Approximate values: calculated results with some random noise added.

The entry for H at an interstitial site adjacent to a vacancy on the Hf sublattice in monoclinic hafnia (P21/c, monoclinic) (remark: the host may rearrange around v_Hf–H_i(0)) records the approximate PBE0 transition level above valence band (0/-1) as about 2.5 eV.
According to approximate HSE06, the transition level above valence band (-1/-2) for a Zn-on-Ga substitution adjacent to a Ga-on-As antisite in zinc-blende gallium arsenide equals 1.66 eV.
Note on N on O's site next to a vacancy of La in hexagonal La2O3 (P-3m1) (remark: N_O–v_La(+4) may not be converged): transition level above valence band (+4/+2) with approximate HSE06 is about 1.76 eV.
Going by approximate r2SCAN, the transition level above valence band (0/-2) for an Y-on-Zr substitution adjacent to a Sc-on-Hf substitution in ordered Hf0.5Zr0.5O2 (Pc, monoclinic, an ordered alloy) should be about 0.18 eV.
Property: transition level above valence band (+4/+2); system: a vacancy on the O sublattice adjacent to a Si-on-Zn substitution in B4 zinc oxide (remark: Si_Zn–v_O(+4) may not be converged); approximate HSE06 value: about 1.64 eV.
For C on N's site next to Y on Al's site in wurtzite AlN (P63mc), approximate r2SCAN gives the transition level above valence band (+3/0) as 0.1 eV.
Result for C on O's site in monoclinic HfO2 (P21/c), approximate PBE0 level, transition level above valence band (+1/-2): about 3.38 eV.
In this work, the transition level above valence band (+1/0) for a vacancy on the Si sublattice adjacent to a Ga-on-Si substitution in 4H-silicon carbide (P63mc, hexagonal) (remark: Ga_Si–v_Si(+1) can rearrange into a lower defect; Ga_Si–v_Si(0) can rearrange into a lower defect; Ga_Si–v_Si can rearrange into a lower defect; at or just beyond a band edge in HSE06) at the approximate HSE06 level is -0.22 eV.
Based on approximate PBE0, the transition level above valence band (+2/+1) for a vacancy on the N sublattice adjacent to an O-on-N substitution in hexagonal boron nitride (remark: O_N–v_N(+1) has rearranged away from the named sites; O_N–v_N can rearrange into a lower defect) is estimated at 2.13 eV.
With exchange and correlation described by approximate r2SCAN, the transition level above valence band (+2/+1) for a Nb-on-Hf substitution adjacent to a F-on-O substitution in monoclinic hafnia (P21/c, monoclinic) is about 3.23 eV.
For reference, the approximate PBE0 transition level above valence band (0/-1) for a vacancy on the F sublattice adjacent to a Na-on-Ca substitution in fluorite calcium fluoride is about 8.70 eV.
This section concerns Ca on Hf's site next to interstitial H in monoclinic HfO2 (P21/c) (remark: the host may rearrange around Ca_Hf–H_i(+2); the host may rearrange around Ca_Hf–H_i(+1)), whose transition level above valence band (+2/+1) in approximate HSE06 is about 0.22 eV.
Within approximate HSE06, the transition level above valence band (+1/0) for H at an interstitial site adjacent to an Y-on-Hf substitution in hafnon (hafnium silicate) comes to 0.09 eV.
Here the transition level above valence band (+1/0) for a Lu-on-Hf substitution adjacent to a Ca-on-Hf substitution in monoclinic hafnia (remark: the host may rearrange around Ca_Hf–Lu_Hf(+1); the host may rearrange around Ca_Hf–Lu_Hf(0)) is given by approximate HSE06 as about -0.28 eV.
